Estimates, from a fitted model

For each compound: ML-estimated Young modulus [GPa]; ML-estimated volume per atom [Å³]; ML-estimated bulk modulus [GPa]; ML-estimated shear modulus G [gigapascals]
KAlS2 is 30.7 25 27 12
V0.7Cr0.3C0.94 is 411 9.1 270 170
NiO0.976F0.024 is 227 9.1 190 90
SbN is 102 16.9 51 43
B4Ge is 313 9.9 160 140
NbMnV [Im-3m, no. 229] is 181 14.6 200 66
CuAs2O6 is 179 10.1 120 68
Sr0.91Rh0.09 is 15.0 51 13 6.0
Er0.667La0.0267Yb0.6403Lu0.667Si2O7 is 191 12.6 150 68
BrCl2Cr2HO4 is 27.9 17.4 18 11
Ta0.2134Ti0.54Sb0.0066CS0.24 is 359 10.9 220 150
ScNiCu2 is 136 13.6 120 49
AuS2 is 45.3 21 34 18
Fe3.48Rh0.52 is 189 12.4 160 71
TiZrCS is 276 13.9 180 110
In1.98Cd0.02O3 is 171 12.9 180 63
Si0.001Al0.999 is 75 16.5 77 28
Ni2MoB4 is 381 8.4 270 150
NiMo5 is 289 14.8 270 100
Cr0.72Fe0.28 is 276 11.9 200 110
ErAlFe11 is 185 13.3 140 72
K3LiRuO4 is 49.5 16.2 43 19
Hf2Li8S9N is 58 18.0 40 23
FeGaPt2 is 167 14.3 210 62
BNi3N is 187 9.2 210 70
Ag3B is 91 14.5 110 33
Mn3Ni5GeAs3 is 123 13.6 120 46
Y2Se3 is 66 28 55 26
Si3B6PdPt3W15 is 341 12.8 320 130
CrPdAs is 106 15.2 110 39
Rb2NaPO4 is 48.1 16.2 41 19
TmCa is 35.4 36 28 15